crystal  space group  theory  remark  result
ZnCu14Si(001) surface  Amm2, no. 38  ML-r2SCAN  -  specific surface energy 1.45 J m-2
BL MgCl2  -  ML-r2SCAN+rVV10  this method failed a lab check  energy per unit area required to separate the layers 0.168 J m-2